amorphous Mg51Si32La17 oxide was studied in an ML model of a learned potential, where its density equals 3.63 g/cm³.

Within ML-r2SCAN, Bi4Fe5Pd2 (F-43m, No. 216) is found to have a bulk modulus of 85 GPa.

amorphous Ge31As23La46 was studied in ML-r2SCAN (remark: a learned potential made the glass), where its static dielectric constant equals 23.6.

Within ML-r²SCAN+rVV10, the PtTe/single-layer SnSe2 junction is found to have a unrelaxed work of separation of 0.31 J/m².